Estimates for ideal, clean interfaces

Crystal & Functional & Remark & Work of separation [J/m^2] \\
\hline
Fd$\bar{3}$m ScNi$_{2}$(100)/I$\bar{4}$ BAsO$_{4}$(100) & ML-estimated r2SCAN+rVV10 & this method failed a lab check: work of separation & 2.49 \\
Pmmn RuB$_{2}$(100)/Pmmn Ag$_{3}$Sn(001) & ML-estimated r2SCAN+rVV10 & - & 2.37 \\
Fm-3m ScSe(100) on Fm-3m GeTe(100) & ML-estimated r2SCAN+rVV10 & this method failed a lab check: work of separation & 0.79 \\
R$\bar{3}$ CaSnO$_{3}$(0001)/Cmcm BaPdS$_{2}$(110) & ML-estimated r2SCAN+rVV10 & - & 0.72 \\
P4/mmm MnPd(110)/Pnma PtGe(011) & ML-estimated r2SCAN+rVV10 & - & 2.46 \\
I4/m Nb$_{4}$N$_{5}$(100)/I4/mmm TaNi$_{2}$(112) & ML-estimated r2SCAN+rVV10 & - & 3.55 \\
Ba(110)/Y-terminated YB$_{2}$(0001) (aluminium diboride structure) interface & ML-estimated r2SCAN+rVV10 & this method has passed no lab check, and failed one on pairs that react & 1.14 \\
Pm-3m ScAl3(110) on I4/mcm Mo2B(001) & ML-estimated r2SCAN+rVV10 & - & 3.75 \\
Cmcm YSi(001)/F$\bar{4}$3m ZnS(100) & ML-estimated r2SCAN+rVV10 & this method failed a lab check: work of separation & 1.54 \\
Cmcm NbB(010)/Fd$\bar{3}$m Bi$_{2}$Ir$_{2}$O$_{7}$(100) & ML-estimated r2SCAN+rVV10 & - & 4.21 \\
Pm$\bar{3}$n Mo$_{3}$Si(111)/P6$_{3}$/mmc Ho(0001) & ML-estimated r2SCAN+rVV10 & - & 3.82 \\
Pnma Cr$_{3}$C$_{2}$(101)/C2/m Ni$_{3}$Sn$_{4}$(001) & ML-estimated r2SCAN+rVV10 & - & 3.16 \\
Cmcm LaRh(010)/Fm$\bar{3}$m ZrN(100) & ML-estimated r2SCAN+rVV10 & - & 1.6 \\
P4/mmm TiAlN$_{2}$(001) [rock salt (100)]/Pa$\bar{3}$ RuSe$_{2}$(100) & ML-estimated r2SCAN+rVV10 & this method failed a lab check: work of separation & 1.89 \\
I4/mmm ZrH$_{2}$(112)/Fm$\bar{3}$m ScS(100) & ML-estimated r2SCAN+rVV10 & - & 1.24 \\
P6/mmm AlB2(10-12) on P63/mmc Sr(0001) & ML-estimated r2SCAN+rVV10 & - & 2.09 \\
P-1 Te3SeO8(001) on C2/m ZnV2O6(10-1) & ML-estimated r2SCAN+rVV10 & - & 0.38 \\
Ibam Ba$_{2}$ZnAs$_{2}$(010)/P$\bar{3}$m1 SrMg$_{2}$Sb$_{2}$(10$\bar{1}$1) & ML-estimated r2SCAN+rVV10 & - & 0.69 \\
Be(0001)/HfO$_{2}$(210) (polar orthorhombic hafnia structure) interface & ML-estimated r2SCAN+rVV10 & this method failed a lab check: a work of adhesion's change between two substrates & 1.2 \\
P4$_{2}$/mbc PdSe(100)/R$\bar{3}$m NaYS$_{2}$(0001) & ML-estimated r2SCAN+rVV10 & - & 0.48 \\
Fd$\bar{3}$m ScNi$_{2}$(111)/Fm$\bar{3}$m VN(100) & ML-estimated r2SCAN+rVV10 & - & 2.77 \\
P4/mmm FeNi(001)/Fd$\bar{3}$m LaMg$_{2}$(100) & ML-estimated r2SCAN+rVV10 & - & 2.6 \\
Be(0001)/Na$_{2}$O(111) (antifluorite structure) interface & ML-estimated r2SCAN+rVV10 & this method failed a lab check: a work of adhesion's change between two substrates & 0.6 \\
P$\bar{3}$1c Ti$_{6}$O(10$\bar{1}$0)/P4/mmm MnIr(112) & ML-estimated r2SCAN+rVV10 & - & 4.52 \\